These calculated values have been blurred a little, so none is exact

Calculations on the O monovacancy adjacent to the Zr-on-Hf substitution in o-HfO2 [Pca21] with approximate HSE06 yield a thermodynamic charge transition level (0/-1) from the valence band of 5.16 eV.